Surrogate-model predictions

When AlB2-type YSi2 (10-11) covered by AuZn (110) is calculated with ML-r2SCAN+rVV10, the work of separation is 1.92 J/m². When Li2S (111) covered by cubic ZrO2 (111) is calculated with ML-r2SCAN+rVV10, the work of separation is 0.52 J/m².